README: all listed values are machine-learned estimates of what the stated method would give and should not be cited as calculations or measurements. Some random noise has been added.

Note that the ML-estimated DFT (r2SCAN) segregation energy per atom (most stable interface position minus a position inside the semiconductor) for interstitial hafnium in the interfacial region of V₃Ge/SiGe(110) (remark: an idealized interface) is -2.6 eV.
Checked the ML-estimated DFT (r2SCAN) work of separation after relaxation for Al(111) bonded to TaB(101) with 0.82 ML of chlorine in between (remark: not checked against measurements) and got about 0.7 J/m2.
The ML-estimated DFT (r2SCAN) segregation energy (negative when the best interface site is more stable than a site inside the semiconductor) for aluminum on a host lattice site at the boundary between SiGe(001) and a film of amorphous Y₂O₃ (remark: an idealized interface; a learned potential made the glass) is about -0.4 eV.
For the segregation energy for the Pt_i defect at the boundary between SiGe(110) and a film of Nb (remark: an idealized interface), the ML-estimated DFT (r2SCAN) value is -2.9 eV.
If you need the pair binding energy for neutral defects (positive = bound) for the Sc-Ag pair (Sc_i–Ag_i) in monoclinic InGaZnO4 (P2/m, monoclinic, an ordered alloy), ML-estimated hybrid DFT (HSE06) gives 0.02 eV.
Based on ML-estimated hybrid DFT (HSE06), the binding energy of the complex (positive if bound) for neutral pair from neutral constituents for Re on Ga's site next to interstitial Mn in zinc-blende GaP (F-43m) is estimated at 1.6 eV.
For oxygen at an interstitial site at the junction of Y₃Si₅ and SiGe(001) (remark: an idealized interface), the solute segregation energy (energy with the dopant at its preferred interface site less that with it in the semiconductor) expected from ML-estimated DFT (r2SCAN) is about -1.50 eV.
With exchange and correlation described by ML-estimated r2SCAN+rVV10, the relaxed separation work for an interface holding sulfur impurities at 2.1e14 cm⁻² between Cu(111) and TiSi-terminated Ti₅Si₃(0001) (remark: this method has passed no lab check, and failed one on pairs that react) is 1.8 J/m2.
Evaluating the binding energy (positive if they attract) (between neutral defects) for Cd on Ga's site next to interstitial Hf in wurtzite GaN (P63mc) with ML-estimated hybrid DFT (HSE06) gives 4.1 eV.
As for the Cl_i defect added to a cluster of three P substituted next to a vacancy in α-germanium, the neutral-interstitial binding energy with ML-estimated hybrid DFT (HSE06) comes out at 3.0 eV.
Checked the ML-estimated hybrid DFT (HSE06) pair binding energy (neutral pair from neutral constituents, positive means attraction) for a nearest-neighbor Se_O–Bi_Sn pair in rutile tin(IV) oxide (No. 136) and got 0.12 eV.
At the ML-estimated hybrid DFT (HSE06) level, the pairing energy (positive means attraction) for neutral pair from neutral constituents for Na on Si's site next to interstitial B in zinc-blende SiGe (F-43m, an ordered alloy) is 4.55 eV.
The entry for interstitial B next to interstitial N in zinc-blende SiGe (F-43m, an ordered alloy) records the ML-estimated hybrid DFT (HSE06) binding energy (energy released on pairing) for neutral defects as about 3.2 eV.
In ML-estimated hybrid DFT (HSE06), the complex binding energy (positive if bound) for neutral defects associated with the complex formed by a substitutional C impurity and Fe in an interstitial position in diamond cubic silicon is about 0.7 eV.
